Estimates for ideal, clean interfaces

ML-predicted r²SCAN+rVV10 run on fcc copper(110) on cubic lutetium titanate (110) (remark: this method failed a lab check: work of separation) finished: W_sep = 1.1 J/m^2